Surrogate-model predictions

Within ML-estimated r2SCAN+rVV10, Mg(10-10) [P6_3/mmc] grown on In(110) [I4/mmm] is found to have a work per unit area to separate the interface into two free surfaces of 1.17 J/m^2.

Cmcm SrSn(010) on Pna21 MgGeN2(100) was studied in ML-estimated r2SCAN+rVV10 (remark: this method failed a lab check: work of separation), where its work per unit area to separate the interface into two free surfaces equals 1.53 J/m^2.

Within ML-estimated r2SCAN+rVV10, K2O(111) [Fm-3m] grown on Ag2GeS3(010) [Cmc2_1] is found to have a work per unit area to separate the interface into two free surfaces of 0.48 J/m^2.

Ti(0001) bonded to rutile-type TiO2(101) was studied in ML-estimated r2SCAN+rVV10 (remark: this method failed a lab check: a work of adhesion's change between two substrates), where its reversible work per unit area to separate the interface into two free surfaces equals 3.54 J/m^2.

Within ML-estimated r2SCAN+rVV10, Nb5Se4(110) [I4/m] grown on CuS(0001) [P6_3/mmc] is found to have a work per unit area to separate the interface into two free surfaces of 1.08 J/m^2.

TaMoN(001) [P4/nmm] grown on Co2FeAl(111) [Fm-3m] was studied in ML-estimated r2SCAN+rVV10, where its work per unit area to separate the interface into two free surfaces equals 2.48 J/m^2.

Within ML-estimated r2SCAN+rVV10, CuInTe2(110) [I-42d] grown on GaN(110) [F-43m] is found to have a work per unit area to separate the interface into two free surfaces of 1.06 J/m^2.

SrMg(110) [Pm-3m] grown on Ca3WO6(10-1) [P2_1/c] was studied in ML-estimated r2SCAN+rVV10 (remark: this method failed a lab check: work of separation), where its work per unit area to separate the interface into two free surfaces equals 1.77 J/m^2.